Neither calculated nor measured, every value below is a machine-learned model's estimate of what the named method would find. Some random noise has been added.

The pair binding energy (positive = bound) for neutral defects for a substitutional lithium impurity paired with a substitutional magnesium impurity (Li_Ge–Mg_Ge) in Ge, according to ML-predicted hybrid DFT (HSE06), is 1.8 eV.
With exchange and correlation described by ML-predicted hybrid DFT (HSE06), the binding energy of the complex (neutral pair from neutral constituents, isolated defects minus complex) for the H-Ta pair (H_Si–Ta_i) in zinc blende GeSi (modeled as an ordered alloy) is 2.47 eV.
Evaluating the binding energy of the complex (neutral pair from neutral constituents, isolated defects minus complex) for Ag on Ge's site next to Si on Ge's site in diamond-cubic Ge (Fd-3m) with ML-predicted hybrid DFT (HSE06) gives about 0.20 eV.
Density functional theory with ML-predicted hybrid DFT (HSE06) puts the binding energy E_b (isolated defects minus complex) for neutral pair from neutral constituents for the nitrogen–rhenium complex (N_i–Re_Ge) in zinc-blende Si0.5Ge0.5 (F-43m, ordered arrangement of the alloy atoms) at 1.9 eV.
Turning to Pd on Si's site next to interstitial W in zinc-blende SiGe (F-43m, an ordered alloy), the ML-predicted hybrid DFT (HSE06) binding energy (positive if they attract) (between neutral defects) amounts to about 1.95 eV.
For reference, the ML-predicted hybrid DFT (HSE06) association energy (energy released on pairing) for neutral defects for Br on Ge's site next to interstitial Na in diamond-cubic Ge (Fd-3m) is 0.9 eV.
The ML-predicted hybrid DFT (HSE06) value of the binding energy E$_{b}$ for neutral pair from neutral constituents (energy released on pairing) for arsenic on the germanium site complexed with niobium in an interstitial position ($\mathrm{As_{Ge}}$–$\mathrm{Nb_{i}}$) in zincblende Si$_{0.5}$Ge$_{0.5}$ (alloy with ordered site occupancy) is 0.3 eV.
Method: ML-predicted hybrid DFT (HSE06); property: binding energy (positive if they attract) (between neutral defects); structure: the (Ag_Ge–Cr_i) defect complex in zinc-blende Si0.5Ge0.5 (F-43m, no. 216, an ordered alloy); value: 1.7 eV.
We consider interstitial Cr paired with C replacing Ge in zincblende SiGe (an ordered alloy), for which the ML-predicted hybrid DFT (HSE06) complex binding energy (positive means attraction) for neutral pair from neutral constituents is 0.2 eV.
The value we adopt for the ML-predicted hybrid DFT (HSE06) neutral-interstitial binding energy of the defect in diamond-cubic Ge made by adding a single F interstitial to a vacant site bordered by three Sn in substitutional positions is about 1.7 eV.
The ML-predicted hybrid DFT (HSE06) number for the sequential binding energy (energy with which the preformed neutral cluster holds one further neutral interstitial) of a single Mn interstitial attached to a vacant site bordered by two Bi in substitutional positions in diamond-cubic Ge is 1.9 eV.
In the case of the SbMg3V complex in Si-I, the total binding energy (fully separated minus clustered, neutral charge states throughout) from ML-predicted hybrid DFT (HSE06) is about 6.92 eV.
The ML-predicted hybrid DFT (HSE06) prediction for the binding energy of the complex for neutral pair from neutral constituents (positive if bound) of a lithium substitutional neighboring copper in an interstitial position in Si-I is about 3.5 eV.
